Estimates for ideal, clean interfaces

According to surrogate r2SCAN+rVV10, I4/mmm Mn3Ga(001) on Cm AlGa3N4(010) [wurtzite (11-20)] (remark: this method failed a lab check: work of separation) has a work of separation W_sep of 2.56 J/m^2.

According to surrogate r2SCAN+rVV10, a R-3m Sb(0001)/R-3m KPrO2(10-14) stack (remark: this method failed a lab check: work of separation) has a work of separation W_sep of 0.35 J/m^2.

According to surrogate r2SCAN+rVV10, a Pnnm CuSe2(010)/P42/nmc HfO2(100) stack (remark: this method failed a lab check: work of separation) has a work of separation W_sep of 0.7 J/m^2.

At the surrogate r2SCAN+rVV10 level, P63/mmc Sr(10-11) on Pnma GeSe(100) (remark: this method failed a lab check: work of separation) shows a work of separation W_sep of 1.28 J/m^2.

At the surrogate r2SCAN+rVV10 level, a Cmcm V2B3(111)/P6/mmm NbAu2(10-10) stack shows a work of separation W_sep of 4.83 J/m^2.

According to surrogate r2SCAN+rVV10, Al(001) bonded to Li2SiO3(100) (lithium metasilicate structure) (remark: this method failed a lab check: a work of adhesion's change between two substrates) has a work of separation W_sep of 0.47 J/m^2.

According to surrogate r2SCAN+rVV10, a P21212 Pd7Se4(110)/Fm-3m Th(111) stack has a work of separation W_sep of 3.44 J/m^2.

According to surrogate r2SCAN+rVV10, an I4/mmm In(001)/I-42m Ag2BaGeS4(100) stack (remark: this method failed a lab check: work of separation) has a work of separation W_sep of 0.52 J/m^2.

At the surrogate r2SCAN+rVV10 level, a P6/mmm LaZn5(10-10)/P-6m2 TaN(10-10) stack shows a work of separation W_sep of 2.21 J/m^2.

At the surrogate r2SCAN+rVV10 level, La(001) bonded to HfO2(001) (baddeleyite structure) (remark: this method failed a lab check: a work of adhesion's change between two substrates) shows a work of separation W_sep of 2.16 J/m^2.

According to surrogate r2SCAN+rVV10, a P63/mmc Zr3Al3C5(0001)/P63/mmc Hf(10-10) stack has a work of separation W_sep of 3.09 J/m^2.

At the surrogate r2SCAN+rVV10 level, I4/mmm In(001) on Pm-3m MgAu(111) shows a work of separation W_sep of 1.6 J/m^2.